Task: estimate the ML-r²SCAN+rVV10 result for cubic BaSnO3(100) covered by rhombohedral MgPSe3(0001), coincidence cell 2 (remark: this method failed a lab check).
Answer: interface separation energy 0.37 J/m²

Q: What does ML-r²SCAN+rVV10 give for rhombohedral GeSb2Te4(0001) covered by rhombohedral Bi4Se3(0001) (remark: this method failed a lab check)?
A: The interface separation energy is 0.32 J/m².